Surrogate-model predictions

[ML-predicted r2SCAN+rVV10] film of YB4 (001) (P4/mbm) on Mo (100) (Im-3m): work of separation W_sep = 5.39 J/m^2
[ML-predicted r2SCAN+rVV10] film of YSi (111) (Cmcm) on TaB (111) (Cmcm): work of separation W_sep = 3.37 J/m^2
[ML-predicted r2SCAN+rVV10] film of Pd16S7 (110) (I-43m) on RbNdS2 (10-14) (R-3m) (remark: this method failed a lab check: work of separation): work of separation W_sep = 1.11 J/m^2
[ML-predicted r2SCAN+rVV10] film of SrZrO3 (100) (Pm-3m) on MgH2 (100) (P42/mnm): work of separation W_sep = 1.12 J/m^2
[ML-predicted r2SCAN+rVV10] film of Pt2Te3 (0001) (R-3m) on Pt2Ge3 (001) (Pnma): work of separation W_sep = 0.82 J/m^2
[ML-predicted r2SCAN+rVV10] film of MgAu (110) (Pm-3m) on Pt3Si (11-1) (C2/m): work of separation W_sep = 2.68 J/m^2
[ML-predicted r2SCAN+rVV10] film of NiB (010) (Cmcm) on Ta (100) (Im-3m): work of separation W_sep = 4.57 J/m^2
[ML-predicted r2SCAN+rVV10] film of LaSn3 (100) (Pm-3m) on LaSb (100) (Fm-3m): work of separation W_sep = 1.41 J/m^2
[ML-predicted r2SCAN+rVV10] Pd (001) coating on Ti-terminated CaTiO3 (010) (orthorhombic perovskite structure) (remark: this method failed a lab check: a work of adhesion's change between two substrates): work of separation W_sep = 1.45 J/m^2
[ML-predicted r2SCAN+rVV10] film of CuAl2 (110) (I4/mcm) on Li (111) (Im-3m): work of separation W_sep = 1.99 J/m^2
[ML-predicted r2SCAN+rVV10] film of FePd (001) (P4/mmm) on CoSi (100) (P213): work of separation W_sep = 4.49 J/m^2
[ML-predicted r2SCAN+rVV10] film of LaGa2 (0001) (P6/mmm) on NdGa2 (10-11) (P6/mmm): work of separation W_sep = 2.27 J/m^2
[ML-predicted r2SCAN+rVV10] film of ScB12 (100) (Fm-3m) on PrCd (110) (Pm-3m): work of separation W_sep = 2.8 J/m^2
[ML-predicted r2SCAN+rVV10] film of ScRh3 (110) (Pm-3m) on MnPt (001) (P4/mmm): work of separation W_sep = 4.82 J/m^2
[ML-predicted r2SCAN+rVV10] film of PdAs2 (111) (Pa-3) on Ta3AlC2 (0001) (P63/mmc): work of separation W_sep = 3.51 J/m^2
[ML-predicted r2SCAN+rVV10] film of NdAlO3 (10-14) (R-3c) on HgCdTe2 (112) (P-4m2) [zincblende (110)]: work of separation W_sep = 0.47 J/m^2